Q: What does ML-r2SCAN give for neutral V_Si in W₅Si₃N (P6₃/mcm, no. 193) (under silicon-rich conditions)?
A: The formation energy E_f is 0.8 eV.

Task: estimate the ML-r2SCAN+rVV10 result for a (331) slab of Ag₂TeAt₂H₂ (F-43m, no. 216).
Answer: IP 5.3 eV

Task: estimate the ML-r2SCAN+rVV10 result for a (110) slab of ScHfTc₂ (Fm-3m, no. 225).
Answer: specific surface energy 2.4 J/m2

Q: What does ML-r2SCAN give for HfPt₂Ag (I4/mmm, no. 139)?
A: The plasma frequency ωp is 5.1 eV.